Estimates for ideal, clean interfaces

Calculations on an Al(111)/SeO2(100) junction with ML-r²SCAN+rVV10 (remark: this method failed a lab check: work of separation) yield a work of separation (WoS) of 2.03 J/m2.

With ML-r²SCAN+rVV10, we obtain for a BaMoO3(110)/HoHg(100) junction a work of separation (WoS) of 2.85 J/m2.

Calculations on F-43m ScNiSb(110) on I4/mmm Dy2O2Te(103) with ML-r²SCAN+rVV10 yield a work of separation (WoS) of 1.14 J/m2.

With ML-r²SCAN+rVV10, we obtain for a Rb2S(110)/Bi2Al4O9(010) junction a work of separation (WoS) of 0.74 J/m2.

With ML-r²SCAN+rVV10, we obtain for a Ca2SnO4(101)/AgInO2(01-12) junction a work of separation (WoS) of 1.25 J/m2.

Calculations on Ce(111) in contact with MgTiO3(0001) (ilmenite structure) with ML-r²SCAN+rVV10 (remark: this method failed a lab check: a work of adhesion's change between two substrates) yield an interfacial cleavage energy of 1.7 J/m2.

Calculations on P6/mmm YCu5(0001) on P-421m BaSe3(100) with ML-r²SCAN+rVV10 (remark: this method failed a lab check: work of separation) yield a work of separation (WoS) of 2.72 J/m2.

With ML-r²SCAN+rVV10, we obtain for I23 Bi12GeO20(100) on Pm-3m Sr3BiN(100) a work of separation (WoS) of 1.44 J/m2.

With ML-r²SCAN+rVV10, we obtain for a SrSb2O6(11-20)/Sr2Ge(100) junction a work of separation (WoS) of 2.3 J/m2.

With ML-r²SCAN+rVV10, we obtain for an In(110)/CaBr2(010) junction (remark: this method failed a lab check: work of separation) a work of separation (WoS) of 0.21 J/m2.

Calculations on a ScPt3(111)/CoPt(100) junction with ML-r²SCAN+rVV10 yield a work of separation (WoS) of 3.69 J/m2.

Calculations on I41/amd Sn(100) on C2/m HgCdO2(100) with ML-r²SCAN+rVV10 (remark: this method failed a lab check: work of separation) yield a work of separation (WoS) of 0.89 J/m2.

With ML-r²SCAN+rVV10, we obtain for a Cu(110)/NaCl(110) junction (remark: this method failed a lab check: work of separation) a work of separation (WoS) of 0.59 J/m2.

Calculations on a Tm(10-10)/RbF(100) junction with ML-r²SCAN+rVV10 (remark: this method failed a lab check: work of separation) yield a work of separation (WoS) of 0.64 J/m2.

Calculations on Pb(001) on PbWO4(001) (scheelite structure) with ML-r²SCAN+rVV10 (remark: this method failed a lab check: a work of adhesion's change between two substrates) yield an interfacial cleavage energy of 0.42 J/m2.

Calculations on a BaBiO3(111)/SnTe(110) junction with ML-r²SCAN+rVV10 yield a work of separation (WoS) of 1.14 J/m2.